Surrogate-model predictions

Ba$_2$OTe (001)/Sr$_4$As$_2$O (001) by surrogate r2SCAN+rVV10 -> work of separation 0.82 J m-2
Ca (111)/MgO (001) (rock salt structure) by surrogate r2SCAN+rVV10 (remark: this method failed a lab check: a work of adhesion's change between two substrates) -> work of separation 0.33 J m-2
Ni$_3$N (0001)/Te$_2$O$_5$ (100) by surrogate r2SCAN+rVV10 (remark: this method failed a lab check: work of separation) -> work of separation 2.69 J m-2
FePt (100)/HfS$_2$ (0001) by surrogate r2SCAN+rVV10 (remark: this method failed a lab check: work of separation) -> work of separation 1.38 J m-2
IrF$_3$ (01-12)/ScAl$_3$N$_4$ (010) [wurtzite (11-20)] by surrogate r2SCAN+rVV10 -> work of separation 2.69 J m-2
CaAg (001)/KH (110) by surrogate r2SCAN+rVV10 (remark: this method failed a lab check: work of separation) -> work of separation 0.84 J m-2
I4/mmm Ba2PbO4(110) on R-3m NaRhO2(0001) by surrogate r2SCAN+rVV10 -> work of separation 1.06 J m-2
Ta (110)/Bi$_2$MgO$_6$ (100) by surrogate r2SCAN+rVV10 (remark: this method failed a lab check: work of separation) -> work of separation 6.33 J m-2
V (110)/Bi$_2$O$_3$ (010) (bismite structure) by surrogate r2SCAN+rVV10 (remark: this method failed a lab check: a work of adhesion's change between two substrates) -> work of separation 2.23 J m-2
Pd$_3$B (001)/Cs (110) by surrogate r2SCAN+rVV10 -> work of separation 1.24 J m-2
Fm-3m ScAs(100) on I4/mcm Ir3Si(110) by surrogate r2SCAN+rVV10 -> work of separation 3.7 J m-2
RuSe$_2$ (100)/ZnTe (100) by surrogate r2SCAN+rVV10 -> work of separation 1.03 J m-2
K$_2$SnCl$_6$ (100)/LiO (10-12) by surrogate r2SCAN+rVV10 -> work of separation 0.82 J m-2
Mg (10-11)/rhombohedral BaTiO$_3$ (11-20) by surrogate r2SCAN+rVV10 (remark: this method failed a lab check: work of separation) -> work of separation 1.26 J m-2
Im-3m V(110) on P213 CoSi(110) by surrogate r2SCAN+rVV10 -> work of separation 4.46 J m-2
PdGe (011)/MgTe$_2$O$_5$ (010) by surrogate r2SCAN+rVV10 (remark: this method failed a lab check: work of separation) -> work of separation 0.79 J m-2
Ca(111) on LaPO4(010) (monazite structure) by surrogate r2SCAN+rVV10 (remark: this method failed a lab check: a work of adhesion's change between two substrates) -> work of separation 0.79 J m-2
Au (100)/BaMoO$_3$ (111) by surrogate r2SCAN+rVV10 -> work of separation 2.79 J m-2
P63/mmc Ru(10-11) on Cmcm NbB(010) by surrogate r2SCAN+rVV10 -> work of separation 5.45 J m-2
Pm-3m TmTl(111) on P4/nmm BaHBr(001) by surrogate r2SCAN+rVV10 (remark: this method failed a lab check: work of separation) -> work of separation 0.61 J m-2
LaSe (100)/HfSiS (001) by surrogate r2SCAN+rVV10 -> work of separation 0.97 J m-2
Ni$_3$Ge (110)/WSe$_2$ (0001) by surrogate r2SCAN+rVV10 (remark: this method failed a lab check: work of separation) -> work of separation 1.43 J m-2
Nb$_2$AlC (0001)/hexagonal Co (0001) by surrogate r2SCAN+rVV10 -> work of separation 5.07 J m-2
YH$_2$ (110)/AlB2-type YSi$_2$ (10-10) by surrogate r2SCAN+rVV10 -> work of separation 1.69 J m-2
R-3m NaScO2(10-14) on F-43m YPtSb(100) by surrogate r2SCAN+rVV10 -> work of separation 0.68 J m-2
TaN (11-20) (P-62m)/AgGaS$_2$ (101) by surrogate r2SCAN+rVV10 (remark: this method failed a lab check: work of separation) -> work of separation 0.74 J m-2
NbB$_2$ (10-11)/ZnTe (110) by surrogate r2SCAN+rVV10 (remark: this method failed a lab check: work of separation) -> work of separation 0.91 J m-2
AlB2-type YSi$_2$ (10-10)/SrPd$_2$ (111) by surrogate r2SCAN+rVV10 -> work of separation 2.43 J m-2
BeSiN$_2$ (010)/HgCdO$_2$ (11-1) by surrogate r2SCAN+rVV10 -> work of separation 2.43 J m-2
Pnma YScO3(001) on Pnma SrSnO3(001) by surrogate r2SCAN+rVV10 -> work of separation 3.33 J m-2
Sr (111)/SrMoO$_4$ (001) (scheelite structure) by surrogate r2SCAN+rVV10 (remark: this method failed a lab check: a work of adhesion's change between two substrates) -> work of separation 0.9 J m-2
MgAs$_4$ (101)/WO$_3$ (001) by surrogate r2SCAN+rVV10 -> work of separation 0.77 J m-2